Ir(001)–4H-type SiC(112̄0) interface by ML-r2SCAN+rVV10 (remark: this method failed a lab check) -> θc 77 degrees
Cu(111) covered by MgAu(110) by ML-r2SCAN+rVV10 -> contact potential difference -0.7 eV
Sr5Ta2CuO11 in Cm by ML-DFT (r2SCAN) -> mean-field transition temperature TMF 44 K
tetragonal Sr₄CrTe₄ in I4̄2m, no. 121 by ML-DFT (r2SCAN) -> vibrational free energy at 50 K 17 meV/atom
V3NiRh2 in Cmmm by ML-DFT (r2SCAN) -> Curie–Weiss temperature -15 K
trigonal Ca₄Al₃Fe₅Ru₄ in P3̄m1, no. 164 by ML-DFT (r2SCAN) -> hydrostatic bulk modulus 74 GPa
ZnSb2O6 in C2/m by ML-DFT (r2SCAN) -> vibrational free energy at 1000 K -197 meV/atom
monoclinic SrTiGe₂Se₇ in C2, no. 5, at 300 K by ML-DFT (r2SCAN) -> median group velocity vg of the heat carriers 1.4 km s⁻¹
monoclinic Li₂AuAlF₆ in C2/m, no. 12 by ML-DFT (r2SCAN) -> vibrational free energy at 50 K 59 meV/atom
orthorhombic Ta₄W₃Pt in Pmmm, no. 47 by ML-DFT (r2SCAN) -> transverse sound velocity 2.3 km s⁻¹
tetragonal AlBi(AsO₄)₂ in I4̄m2, no. 119 by ML-r2SCAN shifted to the HSE06 gap+SOC -> optical absorption coefficient for vertical transitions at a wavelength of 589 nm 0 per μm
tetragonal Be₂H₂Se in I4̄2d, no. 122 by an ML model of an independent-particle absorption spectrum (r2SCAN, shifted to HSE06's gap) -> birefringence at 589 nm 0.04
hexagonal Mg₉In₃C₂ in P6̄m2, no. 187 by ML-DFT (r2SCAN) -> daylight transmittance of a 10 nm film 19 %
NiTiSnSe3 in P21/m by ML-r2SCAN+rVV10 -> Young's modulus 52 GPa
Co5Ir2Ga in Cmmm by ML-DFT (r2SCAN) -> reflectance (λ = 550 nm) 61 %
triclinic Ta₆Co₆BiSb₃O₂₄ in P1̄, no. 2 by ML-r2SCAN shifted to the HSE06 gap -> birefringence at 589 nm 0.10
orthorhombic CsMgScF₆ in Imma, no. 74, Fᵢ by ML-r2SCAN with HSE06 band edges (remark: further charges may be stable) -> (0/-1) charge transition level below the CBM 6.2 eV
orthorhombic NbMn₂B₄ in Immm, no. 71 by ML-DFT (r2SCAN) -> energy of the lowest-lying plasmon 23 eV
rhombohedral Li₃Bi₃PuS₈ in R3̄m, no. 166 by ML-r2SCAN+rVV10 -> electron effective mass in the ab plane 12 m_e
CuAlSiSe4 in I-4 by ML-DFT (r2SCAN) -> highest zone-center longitudinal optical phonon frequency 440 cm⁻¹
Ti12MnRe4B14 in Imm2 by ML-DFT (r2SCAN) -> DFT+SOC formation energy -0.9 eV per atom
rhombohedral Sn₄Ni₂IrZn in R3̄m, no. 166 by ML-DFT (r2SCAN) -> DFT+SOC formation energy -0.1 eV per atom
orthorhombic LiSi₂N₃ in Cmc2₁, no. 36, Mg_{Li}, in the growth that favours it most by ML-r2SCAN with HSE06 band edges (remark: further charges may be stable) -> defect formation energy ΔHD,q (q = 0, EF = EV) 2.9 eV
TaB₂(0001) covered by β-MoTe₂(001) by ML-r2SCAN+rVV10 -> contact potential difference -0.2 eV